However they are worded, all statements below give machine-learned estimates of the named method's results, not calculations or measurements. Some random noise has been added.

The short answer is that the ML-estimated HSE complex binding energy for neutral pair from neutral constituents (energy released on pairing) for a vacancy of Al next to Re on Al's site in zinc-blende AlAs (F-43m) is 0.7 eV.
Modelling a hafnium–boron defect pair (Hf(i)–B(Y)) in cubic Y2O3 with ML-estimated HSE, one finds that the pairing energy (neutral pair from neutral constituents, positive = bound) is 3.8 eV.
In ML-estimated HSE, the binding energy (positive if they attract) (between neutral defects) associated with a defect pair of an O-on-N substitution and a Cu interstitial (O_{N}–Cu_{i}) in wurtzite GaN is 0.98 eV.
The entry for the Pt–Ti complex (Pt_Ga–Tiᵢ) in CuAu-I ordered InGaAs₂ (P4̄m2, chemically ordered alloy) records the ML-estimated HSE binding energy for neutral defects (> 0 is attractive) as 1.64 eV.
We report the ML-estimated HSE binding energy of the complex (neutral pair from neutral constituents, positive = bound) for a vacancy of Ga next to Ba on Ga's site in zinc-blende GaSb (F-43m) as 1.5 eV.
Next is H on N's site next to interstitial B in wurtzite GaN (P63mc), where ML-estimated HSE puts the binding energy (positive if they attract) (between neutral defects) at 1.8 eV.
The ML-estimated HSE association energy (energy released on pairing, with all species neutral) for an adsorbed H atom directly beside one Bi atom in place of a host S atom in monolayer WS2 is about 1.6 eV.
[ML-estimated HSE] The defect-defect binding energy for an added W atom on top of the layer as a nearest neighbour of an empty Mo lattice site in monolayer MoSe2 (remark: all defects neutral) is 6.5 eV.
The value we adopt for the ML-estimated HSE pair binding energy (positive if bound) for neutral pair from neutral constituents of a defect pair of substitutional antimony on the nitrogen site and an interstitial hafnium atom (Sb_N–Hf_i) in c-boron nitride is 0.37 eV.
